Surrogate-model predictions

[ML-estimated r2SCAN+rVV10] TiAl (101) in contact with CeO₂ (110) (fluorite type) (remark: this method failed a lab check: a work of adhesion's change between two substrates): work of separation = 2.28 J/m^2
[ML-estimated r2SCAN+rVV10] I4₁/amd Sn (100)/Pm-3m CsAu (110) (remark: this method failed a lab check: work of separation): work of separation = 0.7 J/m^2
[ML-estimated r2SCAN+rVV10] R-3m Ba₃V₂O₈ (01-12)/P2₁/c Ca₃WO₆ (10-1): work of separation = 1.29 J/m^2
[ML-estimated r2SCAN+rVV10] Pm-3m LaPd₃ (100)/I-42d CuGaTe₂ (110) (remark: this method failed a lab check: work of separation): work of separation = 1.85 J/m^2
[ML-estimated r2SCAN+rVV10] P-3m1 AgScSe₂ (10-10)/Pnma SrIn₂O₄ (100): work of separation = 1.09 J/m^2
[ML-estimated r2SCAN+rVV10] Fm-3m Co₂FeSi (100)/Pmmn Cu₃Sn (021): work of separation = 2.99 J/m^2
[ML-estimated r2SCAN+rVV10] Pm-3m HfIr₃ (111)/P6₃mc BeO (0001)B (remark: this method failed a lab check: work of separation): work of separation = 2.13 J/m^2
[ML-estimated r2SCAN+rVV10] I4/mcm Ir₃Si (001)/P6/mmm YSi₂ (10-10): work of separation = 4.37 J/m^2
[ML-estimated r2SCAN+rVV10] P-3m1 Ti₂O (10-10)/P6₃mc Ru₇B₃ (0001): work of separation = 6.09 J/m^2
[ML-estimated r2SCAN+rVV10] Fm-3m NaI(110) on Fddd Sc2S3(001): work of separation = 0.47 J/m^2
[ML-estimated r2SCAN+rVV10] P6₃/mcm Hf₅Ge₃ (10-10)/Fd-3m NdPt₂ (110): work of separation = 4.32 J/m^2
[ML-estimated r2SCAN+rVV10] P4₂/mnm RuO₂ (110)/F-43m CdSe (100) (remark: this method failed a lab check: work of separation): work of separation = 1.23 J/m^2
[ML-estimated r2SCAN+rVV10] CuAu (101) in contact with Sr-ended SrZrO₃ (101) (orthorhombic perovskite type) (remark: this method failed a lab check: a work of adhesion's change between two substrates): work of separation = 0.93 J/m^2
[ML-estimated r2SCAN+rVV10] Pbam Ru₅Si₃ (010)/I-42m Ag₂ZnSnS₄ (001) (remark: this method failed a lab check: work of separation): work of separation = 1.54 J/m^2
[ML-estimated r2SCAN+rVV10] P6₃/mmc Ti₃Al (20-21)/P6₃/mmc MgMoN₂ (10-10) (remark: this method failed a lab check: work of separation): work of separation = 2.66 J/m^2
[ML-estimated r2SCAN+rVV10] Pm-3m NdHg (111)/Pmmn Cu₃Sn (100): work of separation = 2.02 J/m^2
[ML-estimated r2SCAN+rVV10] Fm-3m CaF2(111) on P-3m1 Ba5Ta4O15(0001): work of separation = 0.38 J/m^2
[ML-estimated r2SCAN+rVV10] P6₃/mmc Zr (0001)/Im-3m Mo (110): work of separation = 4.62 J/m^2
[ML-estimated r2SCAN+rVV10] Cu (111) in contact with B-ended ScB₂ (0001) (aluminium diboride type) (remark: this method has passed no lab check, and failed one on pairs that react): work of separation = 4.21 J/m^2
[ML-estimated r2SCAN+rVV10] P4/nmm HfSiS (001)/P6/mmm YCu₅ (0001): work of separation = 1.71 J/m^2
[ML-estimated r2SCAN+rVV10] P6₃/mmc Ti₃Al (0001)/P6₃/mmc Ru (0001): work of separation = 5.48 J/m^2
[ML-estimated r2SCAN+rVV10] Pm-3m YPd₃ (110)/Fm-3m ZrO₂ (110) (remark: this method failed a lab check: work of separation): work of separation = 1.6 J/m^2
[ML-estimated r2SCAN+rVV10] P2₁3 PtAl (110)/P4/mmm NbIr (100): work of separation = 4.85 J/m^2
[ML-estimated r2SCAN+rVV10] P6₃/mmc WSe₂ (0001)/P2₁/c Bi₂O₃ (010): work of separation = 0.24 J/m^2